Calculated results with some random noise added

According to approximate HSE, a defect pair of Al-site Si and a H interstitial defect in α-Al2O3 [R-3c] has a binding energy of the complex (positive = bound) for Si(Al)^1+ + H(i)^1+ → (Si(Al)–H(i))^2+ of -0.49 eV.
At the approximate HSE level, a defect pair of O-site F and Hf-site W in ordered Hf0.5Zr0.5O2 [Pc] (ordered alloy) shows a binding energy of the complex (positive = bound) for F(O)^1+ + W(Hf)^0 → (F(O)–W(Hf))^1+ of -0.21 eV.
At the approximate HSE level, a defect pair of Ga-site Be and Ga-site Si in GaN shows a binding energy of the complex (positive = bound) for E_F at the CBM of 0.27 eV.
At the approximate HSE level, a defect pair of O-site F and Hf-site Ti in monoclinic HfO2 [P2_1/c] shows an ε(1+/0) − E_v of 3.23 eV.
According to approximate HSE, a defect pair of Zr-site Ga and Zr-site Ge in m-ZrO2 (remark: the host may rearrange around Ga_Zr–Ge_Zr(+2); the host may rearrange around Ga_Zr(+1)) has a binding energy of the complex (positive = bound) for Ga(Zr)^1+ + Ge(Zr)^1+ → (Ga(Zr)–Ge(Zr))^2+ of 0.29 eV.
According to approximate HSE, C on O's site next to C on O's site in bixbyite In2O3 [Ia-3] (remark: a level of C_O–C_O may be missing) has a binding energy of the complex (positive = bound) for neutral defects of 5.3 eV.
According to approximate HSE, a magnesium–oxygen divacancy in MgO has a binding energy of the complex (positive = bound) for V(Mg)^2- + V(O)^0 → (V(Mg)–V(O))^2- of 0.07 eV.
According to approximate HSE, C on O's site next to interstitial Li in alpha-quartz SiO2 [P3221] (remark: C_O–Li_i(+1) is lower with its parts further apart) has a binding energy of the complex (positive = bound) for C(O)^0 + Li(i)^1+ → (C(O)–Li(i))^1+ of -0.37 eV.
At the approximate r²SCAN level, Ru migration by the interstitial mechanism in CdTe [F-43m] (zinc-blende, charge 0, unpaired electrons: 2) (remark: The search reached its limit of time before it had tried every likely hop, so a lower path is likelier than usual) shows a ΔE_m for 3D migration of 0.9 eV.
At the approximate HSE level, a defect pair of Si-site Ti and a C vacancy in 4H-SiC shows a binding energy of the complex (positive = bound) for Ti(Si)^0 + V(C)^1- → (Ti(Si)–V(C))^1- of 2.93 eV.
According to approximate HSE, N on P's site next to Zn on Ga's site in zinc-blende GaP [F-43m] has a binding energy of the complex (positive = bound) for E_F at the VBM of 0.19 eV.
According to approximate HSE, Pt interstitial migration in ordered crystalline InGaZnO4 (q=+2) has a [0 1 0] migration barrier of 2.33 eV.